Estimates for ideal, clean interfaces

Within surrogate r2SCAN+rVV10, the CrB-type NiB(111)/cubic ZrOS(110) interface (remark: this method failed a lab check: work of separation) is found to have a work of separation of 0.94 J/m². Within surrogate r2SCAN+rVV10, the Ir(001)/ZrC(110) interface (remark: this method has passed no lab check, and failed one on pairs that react) is found to have a work of separation of 5.42 J/m². Within surrogate r2SCAN+rVV10, the monoclinic Pd₇Se₂(001)/D03 Fe₃Si(110) interface is found to have a work of separation of 3.22 J/m². Within surrogate r2SCAN+rVV10, Pm-3m YMg(110) on Cmc21 Zn2PN3(100) (remark: this method failed a lab check: work of separation) is found to have a work of separation of 2.14 J/m². the tetragonal Ta₃B₂(100)/orthorhombic Ca₂Ge(001) interface was studied in surrogate r2SCAN+rVV10 (remark: this method failed a lab check: work of separation), where its work of separation equals 2.12 J/m². Within surrogate r2SCAN+rVV10, the TiSi₂(010) (Cmcm)/cubic NiAl(110) interface is found to have a work of separation of 3.05 J/m². Within surrogate r2SCAN+rVV10, the Al(111)/V₂C(111) interface (remark: this method has passed no lab check, and failed one on pairs that react) is found to have a work of separation of 3.25 J/m². Within surrogate r2SCAN+rVV10, Im-3m Mo(111) on P-4m2 Si3Ge(110) [diamond structure (100)] (remark: this method failed a lab check: work of separation) is found to have a work of separation of 4.15 J/m². Within surrogate r2SCAN+rVV10, the fcc Cu(100)/Chevrel-phase Mo₃Te₄(101̄1) interface is found to have a work of separation of 1.57 J/m². the hexagonal Pd₂Si(112̄1)/fcc Rh(111) interface was studied in surrogate r2SCAN+rVV10, where its work of separation equals 4.16 J/m². the tetragonal BaNb₄O₆(100)/cubic GaAs(110) interface was studied in surrogate r2SCAN+rVV10 (remark: this method failed a lab check: work of separation), where its work of separation equals 1.36 J/m². P63/mmc AlTi4N3(0001) on Im-3m Cs(111) was studied in surrogate r2SCAN+rVV10, where its work of separation equals 0.98 J/m². Within surrogate r2SCAN+rVV10, the trigonal HfSe₂(0001)/rhombohedral MgAl₂Se₄(0001) interface is found to have a work of separation of 0.26 J/m². Within surrogate r2SCAN+rVV10, the cubic InSb(100)/cubic RbCaF₃(100) interface is found to have a work of separation of 0.55 J/m². I4/mcm Cr5B3(001) on Cmce Bi2TeO6(010) was studied in surrogate r2SCAN+rVV10 (remark: this method failed a lab check: work of separation), where its work of separation equals 4.15 J/m². Within surrogate r2SCAN+rVV10, C2/m Ni3Sn4(100) on P-31c Ti3O(10-11) is found to have a work of separation of 3.82 J/m². Within surrogate r2SCAN+rVV10, the orthorhombic Ir₂Si(001)/trigonal SiTe₂(011̄1) interface is found to have a work of separation of 2.38 J/m². the Au(001)/CaMoO₄(112) interface was studied in surrogate r2SCAN+rVV10 (remark: this method failed a lab check: a work of adhesion's change between two substrates), where its work of separation equals 0.59 J/m². Within surrogate r2SCAN+rVV10, the pyrite-type PdAs₂(110)/cubic HfO₂(110) interface (remark: this method failed a lab check: work of separation) is found to have a work of separation of 0.88 J/m². Pnma GeSe(100) on Pnma GeS(100) was studied in surrogate r2SCAN+rVV10, where its work of separation equals 0.51 J/m². I4/mcm Cr5B3(001) on P21/c LaTaO4(011) was studied in surrogate r2SCAN+rVV10 (remark: this method failed a lab check: work of separation), where its work of separation equals 1.78 J/m². Pnma NiSi(001) on P6/mmm ScB2(10-11) was studied in surrogate r2SCAN+rVV10, where its work of separation equals 2.96 J/m². Within surrogate r2SCAN+rVV10, the monoclinic NbSb₂(201̄)/orthorhombic YGe₃(010) interface is found to have a work of separation of 2.01 J/m². Within surrogate r2SCAN+rVV10, the δ-Ni₂Si(100)/monoclinic Zn₃Mo₂O₉(101) interface (remark: this method failed a lab check: work of separation) is found to have a work of separation of 1.41 J/m².